Estimates from a network trained on simulations for possibly hypothetical materials

We ran ML-PBEsol+U on Sr4La2MnO9 (P-1) and found that its εs is 22.3.

We ran ML-DFT-r2SCAN on the (103) face of YCo₅P₃ (Pmmm) and found that its surface formation energy is 1.84 J/m2.

We ran ML-r2SCAN with HSE06 band edges on an YS/Si(100) stack, with segregated As (remark: this method failed a lab check) and found that its n-type SBH is 0.45 eV.

When ZnMgSe (Zn content 93.75%)/InAlP (In content 31.25%), strained to GaP (001) is calculated with ML-HSE06 + spin-orbit coupling (remark: this method failed a lab check), the conduction band offset ΔEc (positive if lower in Zn₀.₉₃₇₅Mg₀.₀₆₂₅Se) is -0.26 eV.

We ran ML-DFT-r2SCAN on Cu₂YRh₄Ga₃ (P4̄m2) and found that its estimated VBM–CBM gap is 0.00 eV.

When the (0001) face of MgTiF₆ (R3̄) (from the bulk band edges) is calculated with ML-DFT-HSE06, the ionization potential (IP) is 12.06 eV.

When the neutral V(Te) defect in Po₅Te₄ (I4/m) (Te-rich) is calculated with ML-DFT-r2SCAN, the defect formation energy is 0.82 eV.

We ran ML-RPBE on the (110) face of Ta₇Te₆ (P1̄) and found that its E_ads(H) from RPBE is -0.25 eV.

We ran ML-DFT-r2SCAN on NiAuSn (Pnma) and found that its average linear thermal expansion coefficient at room temperature is 15.9 ppm/K.

When Fm-3m Au(110) on Cmc21 BaZnF4(110) is calculated with ML-r2SCAN+rVV10 with HSE06 band edges (remark: this method failed a lab check), the n-type SBH is 3.37 eV.

We ran ML-DFT-r2SCAN on largely disordered PbBi/ZrO₂, with 4.5 O/nm² at the interface (remark: a learned potential made the glass; this method failed a lab check) and found that its EWF is 4.64 eV.

When Rh₄NpPu₃Se₈ (Aea2) is calculated with ML-r2SCAN+rVV10, the estimated VBM–CBM gap is 0.00 eV.

When non-crystalline Si₀.₅₆Sc₀.₂₄Ta₀.₂O₁.₉₈ is calculated with ML-DFT-r2SCAN (remark: a learned potential made the glass), the ΔEf is -3.08 eV per atom.

When P₂Ge₂S₅ (P2₁) is calculated with ML-GW (G₀W₀@r2SCAN), the estimated VBM–CBM gap is 2.98 eV.

When CeGe₄Rh₂N₆ (P4/m) is calculated with ML-DFT-r2SCAN, the bulk modulus K is 179 GPa.

We ran ML-DFT-r2SCAN on NaYC₂O₆ (C2/c) and found that its isotope-pure κph at room temperature, averaged over directions (BTE, r2SCAN) is 1.84 W/(m K).

We ran ML-r2SCAN+rVV10 with HSE06 band edges on cubic SnTe(100)/tetragonal RuIn₃(101) and found that its valence band offset ΔEv (positive if lower in RuIn₃) is 0.34 eV.

We ran ML-r2SCAN+rVV10 on amorphous Hf51Ni49 oxide (remark: a learned potential made the glass) and found that its energy of formation is -2.97 eV per atom.

We ran ML-r2SCAN with HSE06 band edges on interstitial Ge in GeC (P3m1) (in the growth that favours it most) (remark: further charges may be stable) and found that its ΔHf (EF = E_VBM + Eg/2) is 7.67 eV.

We ran ML-HSE06 with spin-orbit coupling where it matters, averaged at 300 K, over all directions on ZnAlAsSe (Pmn21) and found that its avg. mh* at the HSE06 level is 0.49 m0.

We ran ML-r2SCAN+rVV10 on Sr₂SnS₄ (Cmmm) and found that its bulk modulus K is 46.8 GPa.

We ran ML-r2SCAN with HSE06 band edges on an Er₅Ga₃/Ge(110) stack (remark: this method failed a lab check; 4f levels left out) and found that its n-type SBH is 0.50 eV.

When In₀.₃₁₂₅Al₀.₃₁₂₅Ga₀.₃₇₅As₀.₃₁₂₅Sb₀.₆₈₇₅/GaAsSb (Sb content 43.75%), strained to InAs (001) is calculated with ML-HSE06 + spin-orbit coupling (remark: this method failed a lab check), the conduction band offset ΔEc (positive if lower in In₀.₃₁₂₅Al₀.₃₁₂₅Ga₀.₃₇₅As₀.₃₁₂₅Sb₀.₆₈₇₅) is -0.40 eV.

When the (201) face of Fe₂ZrTeO₈ (Cmmm) (from the bulk band edges) is calculated with ML-DFT-r2SCAN, the ionization potential (IP) is 7.17 eV.

When the (001) face of Mn₃Rh₄PtCuIn₃ (I4̄m2) is calculated with ML-RPBE, the ΔE_ads(CO) at the RPBE level is -1.11 eV.

We ran ML-r2SCANh on Y₆Al₃SiSnGe₃ (Pmmm) and found that its estimated VBM–CBM gap is 0.00 eV.

When ordered BaNa₀.₅Li₀.₅Sb (R3̄) is calculated with ML-r2SCAN and r2SCAN+rVV10, the ε_inf is 8.2.

We ran ML-r2SCAN with HSE06 band edges on an YIr/F-terminated diamond(111) stack (remark: this method failed a lab check) and found that its n-type SBH is 0.72 eV.

When the (001) face of AgPt₂ (I4/mmm) is calculated with ML-DFT-r2SCAN, the surface formation energy is 1.44 J/m2.

We ran ML-DFT-r2SCAN on SrBeSn (P4/nmm) and found that its estimated VBM–CBM gap is 0.00 eV.

When the (10-10) surface of Rb3V2Br9 (P63/mmc) is calculated with ML-r2SCAN+rVV10, the surface formation energy is 0.18 J/m2.

When Fm-3m CaO(100) on Fd-3m La2Hf2O7(110) is calculated with ML-r2SCAN+rVV10 with HSE06 band edges, the valence band offset ΔEv (positive if lower in La₂Hf₂O₇) is 0.74 eV.